crystal, symmetry, functional, estimated bandgap energy [eV]
BaMg9Pd2, "I41/amd, tetragonal", ML-r2SCAN, 0.00
La3AlSb4, Pnnm, ML-r²SCAN+rVV10, 0.00
NbCoB, Pnma, ML-r2SCAN, 0.00
Yb2O3 (ytterbium oxide), "Ia-3, cubic", ML-r²SCANh, 2.56
Cr2O11TiV2Zn, "P-1, triclinic", ML-r²SCAN+U, 2.08
ordered Zr0.5Ti0.5Pd3, "P4/mmm, tetragonal", ML-r2SCAN, 0.00
Cr4O4Se3, "Amm2, orthorhombic", ML-r2SCAN, 0.00
NpS4SnTl2, "P2/m, monoclinic", ML-r²SCAN+rVV10, 0.34
AlNiY, "Pbcm, orthorhombic", ML-r2SCAN, 0.00
In3La3SnZn, "Cmcm, orthorhombic", ML-r2SCAN, 0.00
CuNb2Te4, "P4212, tetragonal", ML-r²SCAN+rVV10, 0.00
LaCoInO5, P-62c, ML-r²SCAN+U, 1.23
FeNa2O8S2, "Fmm2, orthorhombic", ML-r²SCAN+U+rVV10, 3.45
BaSr3Ni, Pmn21, ML-r²SCAN+rVV10, 0.00
AsK2O6Ta, "Cmm2, orthorhombic", ML-r2SCAN, 2.53
Hf3In2Pb2Y, "Cmcm, orthorhombic", ML-r2SCAN, 0.00
ScI3 (scandium iodide), "R-3, rhombohedral", ML-r²SCAN+rVV10, 2.22
VGe5TeSe10, Pc, ML-r²SCAN+rVV10, 0.49
CrMo2Ta3, "Ama2, orthorhombic", ML-r2SCAN, 0.00
Ag4S5, "Immm, orthorhombic", ML-r²SCAN+rVV10, 0.00
Ag7Co8LiO32Zn16, "I-42m, tetragonal", ML-r²SCANh, 1.47
AsBiRh5, "P4/mmm, tetragonal", ML-r2SCAN, 0.00
CsFeCl14, C2, ML-r²SCAN+rVV10, 1.14
B2BaGeO6, "P-1, triclinic", ML-r2SCAN, 4.89